Learned estimates of DFT results for materials that may not exist (not calculations)

In<sub>0.3125</sub>Ga<sub>0.6875</sub>As<sub>0.1875</sub>Sb<sub>0.8125</sub>/Zn<sub>0.3125</sub>Cd<sub>0.6875</sub>Se<sub>0.9375</sub>Te<sub>0.0625</sub> interface, (001) orientation, at the in-plane lattice constant of Al<sub>0.8125</sub>Ga<sub>0.1875</sub>Sb
functional: ML-HSE06 with spin–orbit coupling
remark: this method failed a lab check
conduction band discontinuity ΔE<sub>c</sub> (positive if higher in Zn<sub>0.3125</sub>Cd<sub>0.6875</sub>Se<sub>0.9375</sub>Te<sub>0.0625</sub>): -0.14 eV

Ga<sub>3</sub>LuO<sub>6</sub> (R-3, No. 148)
functional: ML-r²SCANh
formation energy from the elements: -2.49 eV/atom

CsPb<sub>2</sub>O<sub>3</sub> (P2<sub>1</sub>, No. 4)
functional: ML-hybrid DFT (HSE06)
optical permittivity ε<sub>opt</sub>: 4.39

KMo<sub>4</sub>Se<sub>2</sub>S<sub>6</sub> (P-1, No. 2), molybdenum interstitial
functional: ML-r²SCAN+rVV10 with HSE06 band edges
remark: further charges may be stable
transition level ε(1+/0) measured from the VBM: 1.02 eV